Estimates, from a fitted model

Caption: W0.9Mo0.1C1.007 unit cell. ML-estimated Poisson's ratio ν: 0.21. Caption: Ca8Mn2CoN8 unit cell. ML-estimated Poisson's ratio ν: 0.32.